Surrogate-model predictions

We ran ML-DFT-HSE06 on Ba on Cd's site next to interstitial Ni in zinc-blende CdTe (F-43m) (remark: shallow levels aren't counted) and found that its (0/+) thermodynamic transition level above the valence band edge is 0.51 eV. When the Re-Mn pair (Re_Al–Mn_Al) in α-aluminum oxide is calculated with ML-DFT-HSE06 (remark: shallow levels aren't counted), the (0/+) thermodynamic transition level below the conduction band edge is 4.79 eV. When the Sc-Ca pair (Sc_Al–Ca_Al) in wurtzite aluminum nitride is calculated with ML-estimated DFT-HSE06, the pairing energy for Fermi level at the valence band maximum (positive = bound) is 0.06 eV. When the Li-Zn pair (Liᵢ–Zn_Si) in zinc blende Si₀.₅Ge₀.₅ (ordered arrangement of the alloy atoms) is calculated with estimated DFT-HSE06, the pairing energy for neutral defects (positive = bound) is 1.59 eV.